Values estimated by a neural network for real and hypothetical materials (not first-principles results).

FrCsRbScBr3Cl3 (Fm-3m) | ML-HSE06 | predicted band gap Eg: 5.10 eV
Sr2SnO2Se2 (C2/m), F on O's site | ML-HSE06 (remark: further charges may be stable) | (1+/0) thermodynamic transition level above the valence band edge: 2.35 eV
Ba3Cd7 (Cmmm) | ML-PBEsol | ρ(300 K): 93 uOhm cm
Au-doped Al at 500 K | ML-r2SCAN | free energy of grain boundary segregation: -0.45 eV
Ca2MnSb2(100) surface (Cmc2_1), from the bulk band edges | ML-HSE06 | IP: 4.71 eV
Hf2ZrAl3Zn3Sn3Sb10 (Imm2) | ML-GW (G0W0@HSE06) | predicted band gap Eg: 0.42 eV
In3AsS2 (Pmma) | ML-r²SCAN and HSE06 | total (electronic + ionic) dielectric constant: 12.9
Sc8Ga8O19 (Cm) | ML-HSE06 | predicted band gap Eg: 2.85 eV